Q: What does ML-r²SCAN give for the neutral point defect V(N) in tetragonal ScHf4N5 (space group I4/m) (under nitrogen-rich conditions)?
A: The defect formation enthalpy ΔHf is 3.80 eV.

Q: What does ML-r²SCAN give for amorphous Al43Si31Ta26 oxynitride with 23% N (remark: a learned potential made the glass)?
A: The predicted band gap including tail states is 2.84 eV.